ML-r2SCAN gives Zn2MgO3 (No. 44) an elastic tensor component C13 of 124 GPa.

ML-r2SCAN predicts that Ti2TaRu (No. 123) has an Im ε_inter at ħω = 1.5 eV of 25.6.

ML-r2SCAN predicts that MgSnF6 (No. 148) has an elastic tensor component C13 of 19 GPa.

ML-r2SCAN gives Sc6Ga12CuIr2Rh9 (P-3m1) an Im ε_inter at ħω = 1.5 eV of 21.1.

ML-r2SCAN+rVV10 gives LaSc2Te3 (No. 71) an unscreened plasma energy (minimum over polarisation directions) of 3.61 eV.

ML-r2SCAN gives NdGa2Ir2Pt11W3 (No. 139) a bulk modulus under hydrostatic loading of 244 GPa.

ML-r2SCAN+rVV10 predicts that Ba2AuMn (No. 160) has an optical reflectivity R at 550 nm of 53.3 %.

ML-r2SCAN shifted to the HSE06 gap + SOC predicts that Cr2O4Te (No. 166) has a double refraction for 589 nm light of 0.36.

ML-r2SCAN+U gives Mo17O24 (No. 148) a VB1–VB2 splitting in the spin channel of the VBM of 0.009 eV.

ML-r2SCAN predicts that SnMnRh2C (No. 123) has a Fermi-level density of states of 0.383 per eV per atom.

ML-r2SCAN predicts that Cr4Nb (No. 87) has a Pugh's ductility index (B/G) of 1.198.

ML-HSE06 gives YCuSrAs2 (No. 156) a total magnetic moment per atom of 0.000 μB/atom.